Learned estimates of DFT results (not calculations).

Crystal; Symmetry; Functional; Result
Ba2O6ScU; No. 2; ML-r2SCAN+U shifted to the HSE06 gap; birefringence at 589 nm 0.0116
Se5GaTi4; P4/mmm; ML-r²SCAN; transverse sound speed 2.87 km/s